Surrogate-model predictions

[ML-HSE06] rutile SnO2 [P42/mnm], Al on Sn's site next to Li on Sn's site (remark: shallow levels aren't counted): charge transition level (-1/-2) below the conduction band minimum = 1.44 eV
[surrogate HSE06] MgO [Fm-3m], interstitial C next to interstitial H (remark: shallow levels aren't counted): CBM-referenced depth of ε(0/-1) = 1.83 eV
[ML-estimated HSE06] C [Fd-3m], Nb_C-Pt_C pair (remark: shallow levels aren't counted): depth of the -1/-2 level below the CBM = 0.01 eV
[estimated HSE06] HfZrO4 [Pc], complex of Re substituting for Hf and interstitial N, an ordered alloy (remark: shallow levels aren't counted): charge transition level (+6/+5) below the conduction band minimum = 4.62 eV
[estimated HSE06] cubic Y2O3, C on O's site next to La on Y's site (remark: shallow levels aren't counted): transition level below conduction band (+6/+4) = 3.55 eV
[surrogate HSE06] wurtzite BeO, Ca_Be-F_i complex (remark: shallow levels aren't counted): CBM-referenced depth of ε(+1/0) = 8.21 eV
[surrogate HSE06] hexagonal La2O3 [P-3m1], extra Na atom between lattice sites in the first coordination shell of Hf occupying one La site (remark: shallow levels aren't counted): charge transition level (0/-1) below the conduction band minimum = 0.15 eV
[surrogate HSE06] wurtzite GaN, Ca_Ga-Te_N complex (remark: shallow levels aren't counted): +1/0 transition level relative to the CBM (downward) = 2.27 eV
[ML-predicted HSE06] SiGe, ordered as zinc blende (the real alloy is random), Pt on Si's site next to a vacancy of Si (remark: shallow levels aren't counted): +1/0 thermodynamic level below the CBM = 0.97 eV